These calculated values have been blurred a little, so none is exact

| Compound | Space group | Case | Method | Remark | Result |
|---|---|---|---|---|---|
| monoclinic HfO2 | P21/c | nearest-neighbour pair of the S_O substitutional defect and S substituting for O | approximate HSE06 | a level of S_O–S_O may be missing | association energy for S_O(-1) + S_O(0) → S_O–S_O(-1) 0.47 eV |
| wurtzite BeO | P63mc | vacancy of Be next to a vacancy of Be | approximate HSE06 | v_Be–v_Be can rearrange into a lower defect | binding energy for all-neutral constituents 0.78 eV |
| β-Si3N4 | P63/m | substitutional B on the Si sublattice beside B replacing a Si atom | approximate HSE06 | the host may rearrange around B_Si–B_Si(0) | pair binding energy at total charge 0 0.95 eV |
| monoclinic ZrO2 | - | Ca at a site normally held by Zr and one F atom in an interstitial position side by side | approximate HSE06 | Ca_Zr–F_i(-1) can rearrange into a lower defect; the host may rearrange around Ca_Zr–F_i(-1); Ca_Zr–F_i can rearrange into a lower defect; the host may rearrange around Ca_Zr(0); F_i can rearrange into a lower defect | binding energy (positive if they attract) (Ca_Zr(0) + F_i(-1) → Ca_Zr–F_i(-1)) 1.64 eV |
| zinc-blende GaAs | - | single Si atom replacing As directly beside Se at a site normally held by As | approximate HSE06 | - | binding energy (Fermi level at mid-gap) 0.22 eV |
| crystalline InGaZnO4, with Ga and Zn ordered in rows | - | lithium in place of one zinc atom next to a missing zinc atom | approximate HSE06 | the host may rearrange around Li_Zn–v_Zn(0); the host may rearrange around v_Zn(+1); a lower state of v_Zn(+1) may be missing | binding energy for E_F pinned at the valence band's top -0.36 eV |
| diamond-cubic Ge | Fd-3m | fluorine interstitial paired with a F_i interstitial | approximate HSE06 | - | stabilization energy of the pair in F_i(-1) + F_i(+1) → F_i–F_i(0) 0.57 eV |
| 4H-SiC | - | one F atom in place of a host C atom immediately neighbouring one Al atom in place of a host Si atom | approximate HSE06 | - | complex binding energy, Al_Si(-1) + F_C(+1) → Al_Si–F_C(0) 1.44 eV |
| diamond cubic Si | Fd-3m | nearest-neighbor pair of an extra, interstitial F atom and B in place of one Si atom | approximate HSE06 | - | binding energy with the Fermi level at mid-gap 0.64 eV |
| wurtzite GaN | P63mc | vacant Ga site beside Cd at a Ga site | approximate HSE06 | Cd_Ga–v_Ga(-4) may not be converged; Cd_Ga–v_Ga can rearrange into a lower defect | binding energy (positive if they attract) (Fermi level at the conduction band's bottom) -1.88 eV |
| α-quartz SiO2 | - | F occupying one O site with F at a site normally held by O as its nearest neighbour | approximate HSE06 | - | energy lowering upon pairing, F_O(-1) + F_O(-1) → F_O–F_O(-2) -1.18 eV |
| beta-Ga2O3 | C2/m | complex of F on the O site and an extra, interstitial O atom | approximate HSE06 | F_O–O_i(-1) has rearranged away from the named sites | binding energy (positive if they attract) (F_O(+1) + O_i(-2) → F_O–O_i(-1)) 2.82 eV |